tetragonal Na3CuCl4 (sodium copper chloride) (I-42m, tetragonal)
functional: ML-r2SCAN+rVV10
effective mass of electrons: 0.4 m_e

Fm-3m Co2FeAl(100) on Pmmn Cu3Al(100)
functional: ML-r2SCAN+rVV10
remark: this method failed a lab check
separation work: 4.1 J/m²

hexagonal CdSe(10-10) covered by orthorhombic YF3(010)
functional: ML-r2SCAN+rVV10
remark: this method failed a lab check
separation work: 0.3 J/m²

tetragonal Ta2Si2As5P (P4/mmm, tetragonal)
functional: ML-r²SCAN
Drude plasma energy ħΩ_p: 3.3 eV